Approximate values from a learned model.

With ML-HSE06, we obtain for BaMnSiSe4 (001) [#11] (from the bulk band edges) an electron affinity χ of 2.88 eV.
Calculations on Nd4C3O4 (010) [#2] (from the bulk band edges) with ML-r2SCAN (remark: 4f levels left out) yield an electron affinity χ of 1.98 eV.
Calculations on WGe2O6 (110) [#15] (from the bulk band edges) with ML-HSE06 yield an electron affinity χ of 3.99 eV.
With ML-HSE06, we obtain for the (010) surface of margarosanite (PbCa2Si3O9) (from the bulk band edges) an electron affinity χ of 1.35 eV.
With ML-HSE06, we obtain for Cu2CdGeSeS3 (20-1) [#8] (from the bulk band edges) an electron affinity χ of 4.45 eV.
With ML-HSE06, we obtain for the (210) surface of K16TlCu7F31 [Pnnm] (from the bulk band edges) an electron affinity χ of 2.84 eV.
Calculations on the (111) surface of SrMnAsF [P4/nmm] (from the bulk band edges) with ML-r2SCAN yield an electron affinity χ of 2.41 eV.
Calculations on the (011) surface of MnPdPt2O6 [Cccm] (from the bulk band edges) with ML-r2SCAN yield an electron affinity χ of 5.03 eV.
With ML-HSE06, we obtain for Mg6IrSe8 (101) [#1] (from the bulk band edges) an electron affinity χ of 4.71 eV.
Calculations on ThHfO4 (001) [#88] (from the bulk band edges) with ML-r2SCAN yield an electron affinity χ of 2.32 eV.
Calculations on CoF2 (101) [#62] (from the bulk band edges) with ML-HSE06 yield an electron affinity χ of 2.90 eV.
With ML-HSE06, we obtain for Ce2ZrO5 (100) [#62] (from the bulk band edges) an electron affinity χ of 1.64 eV.
Calculations on the (110) surface of Ca3V2O8 [Cmce] (from the bulk band edges) with ML-r2SCAN yield an electron affinity χ of 3.20 eV.
With ML-HSE06, we obtain for the (10-11) surface of Ba3Mn2IrO9 [R-3m] (from the bulk band edges) an electron affinity χ of 2.56 eV.
Calculations on SrP4Se9 (100) [#85] (from the bulk band edges) with ML-r2SCAN+U yield an electron affinity χ of 4.18 eV.
With ML-r2SCAN, we obtain for ScOF (001) [#18] (from the bulk band edges) an electron affinity χ of 3.24 eV.
With ML-r2SCAN, we obtain for Y2AgF7 (10-14) [#166] (from the bulk band edges) an electron affinity χ of 2.97 eV.
With ML-r2SCAN+rVV10, we obtain for Li2Ba5W3O15 (11-20) [#186] (from the bulk band edges) an electron affinity χ of 2.12 eV.
Calculations on Cu2TlBaS4 (110) [#82] (from the bulk band edges) with ML-HSE06 yield an electron affinity χ of 4.39 eV.
With ML-r2SCAN, we obtain for SbVO5 (100) [#14] (from the bulk band edges) an electron affinity χ of 6.62 eV.
Calculations on Ba2HfOS3 (001) [#129] (from the bulk band edges) with ML-r2SCAN yield an electron affinity χ of 2.58 eV.
Calculations on Cs2Sr2Y2TeF16 (111) [#2] (from the bulk band edges) with ML-r2SCAN+U yield an electron affinity χ of 1.94 eV.
With ML-HSE06, we obtain for CuCrSnS4 (110) [#74] (from the bulk band edges) an electron affinity χ of 4.79 eV.
Calculations on RbGeI3 (11-20) [#160] (from the bulk band edges) with ML-r2SCAN+rVV10 yield an electron affinity χ of 4.09 eV.